{"formula": "rhombohedral Sr6Mg5O15", "sg": "R32, no. 155", "case": "temperature: 300 K", "xc": "ML-r2SCAN+U", "heat-carrier mean free path (median) [nm]": 9.7}
{"formula": "orthorhombic Sr2HfS4", "sg": "Cmmm, no. 65", "case": "temperature: 300 K", "xc": "ML-r²SCAN", "heat-carrier mean free path (median) [nm]": 32.6}
{"formula": "tetragonal AgMn2BiS4", "sg": "I-42m, no. 121", "case": "temperature: 300 K", "xc": "ML-r²SCAN", "heat-carrier mean free path (median) [nm]": 7.4}
{"formula": "monoclinic Cr(GeF4)2", "sg": "C2/c, no. 15", "case": "temperature: 300 K", "xc": "ML-r2SCAN+U", "heat-carrier mean free path (median) [nm]": 4.2}
{"formula": "monoclinic NiAl2TeO6", "sg": "C2/c, no. 15", "case": "temperature: 300 K", "xc": "ML-r2SCAN+U", "heat-carrier mean free path (median) [nm]": 67}
{"formula": "cubic B2O3", "sg": "Ia-3, no. 206", "case": "temperature: 300 K", "xc": "ML-r²SCAN", "heat-carrier mean free path (median) [nm]": 10.5}
{"formula": "Be2V2O7", "sg": "C2/m", "case": "at 300 K", "xc": "ML-r²SCAN", "heat-carrier mean free path (median) [nm]": 24.6}
{"formula": "orthorhombic Si2OV2", "sg": "Cmc21, no. 36", "case": "temperature: 300 K", "xc": "ML-r²SCAN", "heat-carrier mean free path (median) [nm]": 49}
{"formula": "Ba3MgGe2S6O2", "sg": "P-1", "case": "at 300 K", "xc": "ML-r2SCAN+rVV10", "heat-carrier mean free path (median) [nm]": 28.0}
{"formula": "orthorhombic InGaGe2O6F2", "sg": "Pmn21, no. 31", "case": "temperature: 300 K", "xc": "ML-r2SCAN+rVV10", "heat-carrier mean free path (median) [nm]": 39}
{"formula": "triclinic Mg3AlGaTe6", "sg": "P-1, no. 2", "case": "temperature: 300 K", "xc": "ML-r2SCAN+rVV10", "heat-carrier mean free path (median) [nm]": 66}
{"formula": "hexagonal W3MoS8", "sg": "P-6m2, no. 187", "case": "temperature: 300 K", "xc": "ML-r2SCAN+rVV10", "heat-carrier mean free path (median) [nm]": 309}
{"formula": "trigonal YAl3Te6", "sg": "P-31c, no. 163", "case": "temperature: 300 K", "xc": "ML-r2SCAN+rVV10", "heat-carrier mean free path (median) [nm]": 34.0}
{"formula": "triclinic Ga3YO6", "sg": "P-1, no. 2", "case": "temperature: 300 K", "xc": "ML-r²SCAN", "heat-carrier mean free path (median) [nm]": 52}
{"formula": "monoclinic YCr2AsO8", "sg": "Cm, no. 8", "case": "temperature: 300 K", "xc": "ML-r2SCAN+U", "heat-carrier mean free path (median) [nm]": 15.8}
{"formula": "triclinic Ba4Pr3BiO8F4", "sg": "P-1, no. 2", "case": "temperature: 300 K", "xc": "ML-r²SCAN", "heat-carrier mean free path (median) [nm]": 10.2}
{"formula": "YI3", "sg": "R-3", "case": "at 300 K", "xc": "ML-r2SCAN+rVV10", "heat-carrier mean free path (median) [nm]": 13.9}
{"formula": "monoclinic SrIn2As2", "sg": "P2/m, no. 10", "case": "temperature: 300 K", "xc": "ML-r2SCAN+rVV10", "heat-carrier mean free path (median) [nm]": 40}
{"formula": "orthorhombic RaMgSe2", "sg": "Pnma, no. 62", "case": "temperature: 300 K", "xc": "ML-r2SCAN+rVV10", "heat-carrier mean free path (median) [nm]": 9.5}
{"formula": "monoclinic NiGa4O7", "sg": "C2/c, no. 15", "case": "temperature: 300 K", "xc": "ML-r²SCAN", "heat-carrier mean free path (median) [nm]": 58}
{"formula": "tetragonal SrY2PdO5", "sg": "P4/mbm, no. 127", "case": "temperature: 300 K", "xc": "ML-r²SCAN", "heat-carrier mean free path (median) [nm]": 3.8}
{"formula": "trigonal Li2CeP2", "sg": "P-3m1, no. 164", "case": "temperature: 300 K", "xc": "ML-r2SCAN+rVV10", "heat-carrier mean free path (median) [nm]": 70}
{"formula": "Sr6PtRu2O12Cl2", "sg": "P-3m1", "case": "at 300 K", "xc": "ML-r²SCAN", "heat-carrier mean free path (median) [nm]": 6.0}
{"formula": "tetragonal Na3CuO2", "sg": "P42/mnm, no. 136", "case": "temperature: 300 K", "xc": "ML-r²SCAN", "heat-carrier mean free path (median) [nm]": 17.0}